Estimated by a model fitted to DFT

Within ML-estimated r²SCAN+rVV10, cubic YZn(100)/tetragonal tin monoxide (001) (remark: this method failed a lab check: work of separation) is found to have a work of separation (WoS) of 1.05 J/m^2.
Within ML-estimated r²SCAN+rVV10, cubic AuZn(110)/hexagonal YCu₅(112̄1) is found to have a work of separation (WoS) of 2.88 J/m^2.